Machine-learning estimates, not calculations

Q: What does ML-HSE06 give for Se on O's site next to interstitial F in monoclinic HfO2 in P21/c?
A: The binding energy (positive if they attract) (Fermi level at the host's own trapped hole's level) is 0.63 eV.

Q: What does surrogate HSE06 give for a pair made of vanadium incorporated on the carbon sublattice and vanadium incorporated on the carbon sublattice in 4H-SiC in P6₃mc, hexagonal?
A: The binding energy (positive if they attract) (Fermi level at the conduction band's bottom) is 0.38 eV.